Formula & Symmetry & System & Theory & Remark & Result \\
\hline
RbPd$_{2}$As$_{2}$ (rubidium palladium arsenide) & C2/m & neutral rubidium vacancy (VRb), Rb-rich & ML-r²SCAN & - & E$_{form}$ 2.25 eV \\
Ga$_{3}$S$_{4}$ (gallium sulfide) & P$\bar{4}$3m & one gallium and one sulfur atom with their lattice sites swapped, charge: 0 & ML-r²SCAN & - & close anti-site pair energy 2.28 eV \\
PbGeSe$_{2}$ & Pmc2$_{1}$ & selenium vacancy (VSe) & ML-HSE06 & further charges may be stable & (−/0) defect level above the top of the valence band 0.93 eV \\
CaY$_{4}$Ge$_{5}$ (calcium yttrium germanide) & Cmcm & - & ML-r²SCAN & - & E$_{form}$ -0.91 eV/atom \\
InSe(0001) [P6$_{3}$/mmc] on a BaO(100) [Fm$\bar{3}$m] substrate & - & - & ML-r2SCAN+rVV10 with HSE06 band edges & - & VBM of the film relative to the substrate -0.69 eV \\
Ge$_{2}$Sb$_{2}$Te$_{5}$(0001) [P$\bar{3}$m1] on a PbS(100) [Fm$\bar{3}$m] substrate & - & - & ML-r2SCAN+rVV10 with HSE06 band edges & - & VBM of the film relative to the substrate -0.16 eV \\
Sr$_{2}$Ir$_{4}$GaAs$_{3}$ (strontium iridium gallium arsenide) & P$\bar{4}$m2 & - & ML-r²SCAN & - & elastic shear modulus 56 GPa \\
CoRhGe$_{2}$ (cobalt rhodium germanide) & P$\bar{3}$m1 & - & ML-r²SCAN & - & E$_{form}$ -0.24 eV/atom \\
Mg-Al-Ga compound Mg$_{2}$Al$_{16}$Ga & R3m & - & ML-r²SCAN & - & free-carrier plasma frequency 7.76 eV \\
La$_{6}$As$_{2}$FeCo & R3m & - & ML-r²SCAN & - & free-carrier plasma frequency 1.92 eV \\
amorphous Ge37Si28Se35 & - & - & ML-r2SCAN+rVV10 & a learned potential made the glass & formation energy E$_{f}$ -0.05 eV/atom \\
Sn$_{11}$RhGe$_{4}$O$_{31}$F (110) & Fmm2 & - & ML-r²SCAN & - & ionisation energy 6.67 eV \\